Machine-learning estimates, not calculations

We ran ML-estimated r2SCAN+rVV10 on tetragonal AgGaSe$_2$(101)/cubic Li$_2$Te(110) and found that its work of separation is 0.59 J/m².
When tetragonal HfO$_2$(001)/MoSi2-type OsAl$_2$(001) is calculated with ML-estimated r2SCAN+rVV10, the work of separation is 1.93 J/m².
When cubic ZrB$_{12}$(110)/monoclinic TaSb$_2$(001) is calculated with ML-estimated r2SCAN+rVV10, the work of separation is 3.52 J/m².
When Fm-3m LaBi(100) on R-3m RbTmS2(0001) is calculated with ML-estimated r2SCAN+rVV10 (remark: this method failed a lab check: work of separation), the work of separation is 0.23 J/m².
We ran ML-estimated r2SCAN+rVV10 on Y(0001) on top of TiC(001) (remark: this method has passed no lab check, and failed one on pairs that react) and found that its work of separation is 2.75 J/m².
When P-6m2 MoP(0001) on Pna21 CdP2(100) is calculated with ML-estimated r2SCAN+rVV10 (remark: this method failed a lab check: work of separation), the work of separation is 2.57 J/m².
We ran ML-estimated r2SCAN+rVV10 on rock-salt KH(110)/tetragonal BaSrTi$_2$O$_6$(100) [perovskite (110)] and found that its work of separation is 0.75 J/m².
When trigonal SnSe$_2$(0001)/cubic GaP(111)B is calculated with ML-estimated r2SCAN+rVV10, the work of separation is 0.47 J/m².
When orthorhombic YGe$_3$(010)/rhombohedral RbTmS$_2$(0001) is calculated with ML-estimated r2SCAN+rVV10 (remark: this method failed a lab check: work of separation), the work of separation is 0.42 J/m².
When fcc Pb(100)/hexagonal TaSi$_2$(0001) is calculated with ML-estimated r2SCAN+rVV10, the work of separation is 1.61 J/m².
We ran ML-estimated r2SCAN+rVV10 on F-43m TaRuSb(110) on R-3m Ba2NF(10-14) and found that its work of separation is 1.48 J/m².
When hexagonal MnAs(10$\bar{1}$0)/B2 TiRe(110) is calculated with ML-estimated r2SCAN+rVV10, the work of separation is 3.01 J/m².
When TiAl(101) on top of N-ended tungsten carbide-type TaN(0001) is calculated with ML-estimated r2SCAN+rVV10 (remark: this method has passed no lab check, and failed one on pairs that react), the work of separation is 5.62 J/m².
We ran ML-estimated r2SCAN+rVV10 on Fd-3m HfMo2(111) on C2/m CuNbO3(110) (remark: this method failed a lab check: work of separation) and found that its work of separation is 3.13 J/m².
When orthorhombic Sn$_2$S$_3$(101)/cubic GaP(110) is calculated with ML-estimated r2SCAN+rVV10, the work of separation is 0.36 J/m².
We ran ML-estimated r2SCAN+rVV10 on antiperovskite Sr$_3$BiN(110)/cubic Si(110) and found that its work of separation is 1.36 J/m².